formula & space group & theory & remark & result \\
\hline
PdCd & Pmma & ML-r2SCAN & probably metallic, and in good metals electrons carry most of the heat & minimum lattice thermal conductivity 0.654 W/(m K) \\
KF (100) on BAs (110), lattice match 2 & - & ML-r2SCAN+rVV10 & - & interface dipole -0.24 eV \\
Cs$_{8}$LuTl$_{4}$Ga$_{3}$F$_{24}$ & P$\bar{1}$ & ML-r2SCAN & - & estimated gap slope with log volume 1.21 eV \\
CdFeH$_{8}$Br$_{6}$Cl$_{5}$ & P2$_{1}$/c & ML-r2SCAN+rVV10 & - & mean phonon frequency 537 cm-1 \\
CsBiZnSe$_{3}$ & P2$_{1}$/m & ML-r2SCAN & - & r2SCAN gap without the coupling 1.66 eV \\
YCoSi$_{2}$ & R$\bar{3}$m & ML-r2SCAN & - & size of the spin polarisation at Fermi level 2.0 % \\
Sr$_{7}$V$_{4}$O$_{8}$F$_{18}$ & P2$_{1}$/c & ML-r2SCAN & - & volume 13.6 Å³/atom \\
Sr$_{6}$Ca$_{3}$Al$_{12}$Zn$_{4}$Ni$_{3}$ & P1 & ML-r2SCAN & - & resistivity times mean free path 28.3 ×10⁻¹⁶ Ω m² \\
TeCaZn$_{2}$ & P4/mmm & ML-r2SCAN & - & lowest plasma frequency 4.04 eV \\
BeSrMgSi2O7 & P21 & ML-r2SCAN & - & total infrared intensity 8321 km/mol \\
ZrGa$_{8}$Ni$_{2}$Ru$_{6}$Rh$_{3}$ & Cm & ML-r2SCAN & - & interband ε2 (1 eV) 32.7 \\
WCuCo$_{2}$ & P4/mmm & ML-r2SCAN & - & lowest plasmon 17.0 eV \\
HfIn$_{3}$Pd$_{12}$ & P4/mmm & ML-r2SCAN & - & interband ε2 (0.5 eV) 50 \\
Ga$_{2}$RuO$_{7}$ & P$\bar{1}$ & ML-r2SCAN+rVV10 & - & estimated least direct gap 0.56 eV \\
HfW15B16 & C2 & ML-r2SCAN & - & resistivity times mean free path 14.5 ×10⁻¹⁶ Ω m² \\
Zn2AlV3O8 & R-3m & ML-r2SCAN+U and HSE06 & - & reflectance below the gap 0.120 \\